# Estimates from a network trained on simulations for materials that may not exist (not first-principles results)

According to ML-r²SCAN+rVV10 and r²SCAN, ordered Mg$_{0.5}$Zn$_{0.5}$Te (space group No. 121) has a thin-film piezo coefficient e31f (max.) of 0.06 C/m².
At the ML-r2SCAN level, LaPdIn6 (space group P4/mmm) shows a C$_{33}$ of 99 GPa.
According to ML-r2SCAN, MnFe2Mo3P6 (space group P3m1) has an interband part of Im ε(ω) at a photon energy of 1 eV of 27.
According to ML-r2SCAN, Mo$_{5}$Co (space group No. 65) has a universal elastic anisotropy (A$_{U}$) of 0.23.
At the ML-r²SCAN with HSE06 band edges level, a F dopant on a Se site in TmAgSe$_{2}$ (space group No. 19) (in the growth that favours it most) (remark: further charges may be stable) shows an E$_{f}$(q = +1, E$_{F}$ = E$_{VBM}$) of 0.7 eV.
At the ML-r2SCAN level, Li$_{3}$Fe$_{4}$ (space group No. 139) shows a current spin polarization of 58 %.
At the ML-r²SCAN+rVV10 level, KTbS2 (space group P63/mmc) shows an effective electron mass in the c direction of 0.8 m₀.
At the ML-r2SCAN level, YSb$_{3}$Sn$_{2}$ (space group No. 183) shows a modulus of elasticity of 66 GPa.